1. CsNa2Cl3·2H2O (C2/c, #15): ML-r²SCAN ion-clamped dielectric constant 2.38
2. BaRaTa2Sb2O12 (P212121): ML-HSE ion-clamped dielectric constant 3.62
3. CdBi2TeS3 (Pmm2, #25): ML-r2SCAN and r2SCAN+rVV10 ion-clamped dielectric constant 13.6
4. Mg2MnS3 (Imm2, #44): ML-r2SCAN+rVV10 and HSE06 ion-clamped dielectric constant 4.09
5. KGaO2 (potassium metagallate) (Ima2, #46): ML-r2SCANh ion-clamped dielectric constant 2.77
6. Ca4Cd3Hg12Se17S2 (P21/m, #11): ML-HSE ion-clamped dielectric constant 7.42
7. NaIn(SeO3)2 (Pnma, #62): ML-HSE ion-clamped dielectric constant 3.09
8. Cd2WSe3O3 (P-42m): ML-r²SCAN ion-clamped dielectric constant 5.53
9. FrAm(SO4)2 (P-1): ML-PBEsol+U ion-clamped dielectric constant 3.04
10. RbVWO6 (Pnma, #62): ML-r²SCAN optical dielectric constant calculated with r2SCAN 4.06
11. Y3Mg2TiS8 (P-1): ML-r2SCAN and r2SCAN+rVV10 ion-clamped dielectric constant 5.81
12. Ag2Cr2O7 (P21/c): ML-HSE ion-clamped dielectric constant 4.76
13. Ru3B7O13Br (F-43c): ML-HSE ion-clamped dielectric constant 3.98
14. Ta12SO33 (C2, #5): ML-HSE ion-clamped dielectric constant 4.23
15. SrLa2EuZrO8 (P1): ML-r²SCAN ion-clamped dielectric constant 5.08
16. K2Ca3Te4 (C222, #21): ML-r²SCAN optical dielectric constant calculated with r2SCAN 4.27
17. SrMn(SO4)2 (R-3, #148): ML-HSE ion-clamped dielectric constant 2.73
18. Pd2Lu2O7 (Fd-3m): ML-r²SCAN ion-clamped dielectric constant 7.86
19. PtInF6 (P-1, #2): ML-r2SCAN and HSE06 ion-clamped dielectric constant 2.69
20. RbPuO3 (Pm-3m, #221): ML-r²SCAN ion-clamped dielectric constant 5.64
21. Ba6Sc2In4O15 (Cc): ML-r²SCAN optical dielectric constant calculated with r2SCAN 4.20
22. Na2Nb4O11 (Cc, #9): ML-HSE ion-clamped dielectric constant 4.72
23. RbHf4Ta2N9 (Cmcm): ML-r2SCANh ion-clamped dielectric constant 5.80
24. ZnAlRhO4 (Imma): ML-r²SCAN optical dielectric constant calculated with r2SCAN 4.83
25. LuScFe2Cu2O8 (Pm): ML-HSE06, on the structure from r2SCAN+U ion-clamped dielectric constant 5.03
26. SrAl4O7 (strontium dialuminate) (Pmn21, #31): ML-r²SCAN ion-clamped dielectric constant 2.71
27. Y2ZnTi2S7 (C2/m): ML-r²SCAN ion-clamped dielectric constant 9.1
28. Sr2V3Cu2Tc2O11 (C2/c, #15): ML-HSE ion-clamped dielectric constant 6.80
29. Tm8C3S6 (P-31m, #162): ML-HSE ion-clamped dielectric constant 8.8
30. CuGaCr4S8 (F-43m): ML-HSE ion-clamped dielectric constant 8.2
31. GeTa2O7 (P21/c, #14): ML-r²SCAN optical dielectric constant calculated with r2SCAN 4.69
32. Ca3MoO6 (Imma, #74): ML-r²SCAN ion-clamped dielectric constant 4.12